Machine-learning estimates, not calculations

OZn, complex of an interstitial Mn atom and an In dopant on a Zn site (Mn_i–In_Zn) by estimated HSE06 (remark: shallow levels aren't counted) => triple donor level (+3/+2) above Ev 1.02 eV
θ-Al2O3 in C2/m, Ta on Al's site next to interstitial C by ML-estimated HSE06 (remark: shallow levels aren't counted) => triple donor level (+3/+2) above Ev 1.46 eV
α-quartz SiO2 in P3221, Mg on Si's site next to interstitial Na by estimated HSE06 (remark: shallow levels aren't counted) => donor level (+1/0) above Ev 1.46 eV
2H-MoS2 in No. 194, complex of an interstitial O atom and a N dopant on a S site (O_i–N_S) by ML-predicted HSE06 (remark: shallow levels aren't counted) => acceptor level (0/-1) above Ev 0.35 eV